Output of a DFT surrogate for real and hypothetical materials (not first-principles results):

| Compound | Space group | Functional | Result |
|---|---|---|---|
| CsAl(SO4)2 | P-3m1 | ML-r2SCAN shifted to the HSE06 gap | refractive index at 589 nm (across c) 1.54 |
| trigonal Rh₃Ru₂IrBi₃O₁₈ | #149 | ML-DFT-r2SCAN | interband ε2 (1 eV) 13.9 |
| GaSb₀.₅As₀.₅/InAs heterojunction, coherently strained to (001)-oriented AlSb | - | ML-HSE06 + SOC | predicted first layer's gap 0.234 eV |
| rhombohedral WK₃O₃F₃ | #146 | ML-DFT-r2SCAN | distance to the next valence band 0.035 eV |